Predictions of a model fitted to DFT for materials that may not exist (not calculations).

intermetallic Ba<sub>3</sub>Ag<sub>8</sub>Cu<sub>3</sub> (#71) by ML-r²SCAN -> plasmonic quality −ε1/ε2 at 633 nm 0.68